Estimates for ideal, clean interfaces

| Crystal | Method | Remark | Work of separation [J/m²] |
|---|---|---|---|
| Fm-3m Cu(100) on Pna21 MgGeN2(120) | ML-predicted r2SCAN+rVV10 | this method failed a lab check: work of separation | 2.18 |
| Immm Sr2PdO3(001) on Fm-3m Li3Sb(111) | ML-predicted r2SCAN+rVV10 | - | 1.34 |
| Ca(001)/Ru-terminated RuSi(111) | ML-predicted r2SCAN+rVV10 | this method has passed no lab check, and failed one on pairs that react | 2.76 |
| R-3m BaSiF6(11-20) on R-3m Ba2NF(0001) | ML-predicted r2SCAN+rVV10 | - | 0.73 |
| P42/nmc HfO2(100) on Fm-3m Cs2SnCl6(110) | ML-predicted r2SCAN+rVV10 | - | 0.39 |
| Fm-3m Au(100) on Pm-3n V3Sb(111) | ML-predicted r2SCAN+rVV10 | - | 3.32 |
| Pd$_{20}$Te$_{7}$(11$\bar{2}$0)/Pt(110) interface | ML-predicted r2SCAN+rVV10 | - | 3.14 |
| Nb$_{5}$Si$_{3}$(110)/RbI(110) interface | ML-predicted r2SCAN+rVV10 | this method failed a lab check: work of separation | 0.97 |